# Properties predicted by machine learning for real and hypothetical materials

[ML-r²SCAN+U and HSE06] RbCrFe7O5F13 in C2/c: static dielectric constant = 11.1